1. Li2Hf3O7 (P21/m): ML-r2SCAN F_vib including zero-point energy at 100 K 66.9 meV atom⁻¹